a-SiO2/a-HfO2 (oxide layer: 50% Lu + 50% Sc) by ML-r²SCAN (remark: a learned potential made the glass; this method failed a lab check; the HfO2 is largely crystalline) => change in threshold voltage -0.188 V
a-SiO2/a-HfO2 (oxide layer: 75% Ba + 25% Mo) by ML-r²SCAN (remark: a learned potential made the glass; this method failed a lab check; the HfO2 is largely crystalline) => change in threshold voltage -1.148 V
a-SiO2/a-HfO2 (oxide layer: 50% Lu + 50% Ra) by ML-r²SCAN (remark: a learned potential made the glass; this method failed a lab check; the HfO2 is largely crystalline) => change in threshold voltage -0.687 V
a-SiO2/a-HfO2 (oxide layer: 75% Rb + 25% U) by ML-r²SCAN (remark: a learned potential made the glass; this method failed a lab check; the HfO2 is largely crystalline) => change in threshold voltage -1.337 V
a-SiO2/a-HfO2 (oxide layer: 75% Pm + 25% Ho) by ML-r²SCAN (remark: a learned potential made the glass; this method failed a lab check; the HfO2 is largely crystalline) => change in threshold voltage -0.502 V
a-SiO2/a-HfO2 (oxide layer: 50% Ag + 50% Nd) by ML-r²SCAN (remark: a learned potential made the glass; this method failed a lab check; the HfO2 is largely crystalline) => change in threshold voltage -0.855 V
a-SiO2/a-HfO2 interface with Ho–Zr oxide interlayer (cation ratio 50:50, total cation dose 10.9×10¹⁴ cm⁻²) by ML-r²SCAN (remark: a learned potential made the glass; this method failed a lab check; the HfO2 is largely crystalline) => change in threshold voltage -0.209 V
a-SiO2/a-HfO2 (oxide layer: 75% Ba + 25% Tc) by ML-r²SCAN (remark: a learned potential made the glass; this method failed a lab check; the HfO2 is largely crystalline) => change in threshold voltage -1.055 V
a-SiO2/a-HfO2 (oxide layer: 50% Dy + 50% Ti) by ML-r²SCAN (remark: a learned potential made the glass; this method failed a lab check; the HfO2 is largely crystalline) => change in threshold voltage -0.193 V
a-SiO2/a-HfO2 (oxide layer: 50% Sr + 50% Th) by ML-r²SCAN (remark: a learned potential made the glass; this method failed a lab check; the HfO2 is largely crystalline) => change in threshold voltage -0.797 V
amorphous SiO2/HfO2 with an oxide layer of 50% W and 50% Te by ML-r²SCAN (remark: a learned potential made the glass; this method failed a lab check; the HfO2 is largely crystalline) => change in threshold voltage -0.696 V
a-SiO2/a-HfO2 (oxide layer: 75% B + 25% Y) by ML-r²SCAN (remark: a learned potential made the glass; this method failed a lab check; the HfO2 is largely crystalline) => change in threshold voltage -0.229 V
a-SiO2/a-HfO2 interface with PO_x interlayer (P dose 3.6×10¹⁴ cm⁻²) by ML-r²SCAN (remark: a learned potential made the glass; this method failed a lab check; the HfO2 is largely crystalline) => change in threshold voltage -0.478 V
a-SiO2/a-HfO2 (oxide layer: 75% Nd + 25% B) by ML-r²SCAN (remark: a learned potential made the glass; this method failed a lab check; the HfO2 is largely crystalline) => change in threshold voltage -0.478 V
amorphous SiO2/HfO2 with an oxide layer of 75% Ba and 25% Ge by ML-r²SCAN (remark: a learned potential made the glass; this method failed a lab check; the HfO2 is largely crystalline) => change in threshold voltage -1.127 V
amorphous SiO2/HfO2 with an oxide layer of Th, at 3.6×10¹⁴ cations/cm² by ML-r²SCAN (remark: a learned potential made the glass; this method failed a lab check; the HfO2 is largely crystalline) => change in threshold voltage -0.413 V
amorphous SiO2/HfO2 with an oxide layer of 50% Mg and 50% W, at 10.9×10¹⁴ cations/cm² by ML-r²SCAN (remark: a learned potential made the glass; this method failed a lab check; the HfO2 is largely crystalline) => change in threshold voltage -0.200 V
a-SiO2/a-HfO2 (oxide layer: 50% Po + 50% Th) by ML-r²SCAN (remark: a learned potential made the glass; this method failed a lab check; the HfO2 is largely crystalline) => change in threshold voltage -0.785 V
amorphous SiO2/HfO2 with an oxide layer of 75% Sr and 25% Al by ML-r²SCAN (remark: a learned potential made the glass; this method failed a lab check; the HfO2 is largely crystalline) => change in threshold voltage -0.889 V
a-SiO2/a-HfO2 (oxide layer: 75% Sr + 25% B) by ML-r²SCAN (remark: a learned potential made the glass; this method failed a lab check; the HfO2 is largely crystalline) => change in threshold voltage -0.986 V
a-SiO2/a-HfO2 (oxide layer: 75% Ra + 25% Ac) by ML-r²SCAN (remark: a learned potential made the glass; this method failed a lab check; the HfO2 is largely crystalline) => change in threshold voltage -0.995 V
a-SiO2/a-HfO2 (oxide layer: 75% Ra + 25% Sr) by ML-r²SCAN (remark: a learned potential made the glass; this method failed a lab check; the HfO2 is largely crystalline) => change in threshold voltage -1.187 V
a-SiO2/a-HfO2 (oxide layer: 50% Ac + 50% Ce) by ML-r²SCAN (remark: a learned potential made the glass; this method failed a lab check; the HfO2 is largely crystalline) => change in threshold voltage -0.540 V
a-SiO2/a-HfO2 (oxide layer: 75% Y + 25% Ce) by ML-r²SCAN (remark: a learned potential made the glass; this method failed a lab check; the HfO2 is largely crystalline) => change in threshold voltage -0.442 V